# ML estimates for possibly hypothetical materials

| Crystal | Space group | System | Functional | Result |
|---|---|---|---|---|
| Zn3GaN3 | Pnma | (100) slab | an ML model of the study of adsorption in HSE06+D4 (starting from r2SCAN's structures) | adsorption energy of H by HSE06+D4 -0.77 eV |
| BaZn2Ru4O11 | C2/c | - | ML-DFT (r2SCAN) | formation energy -1.47 eV/atom |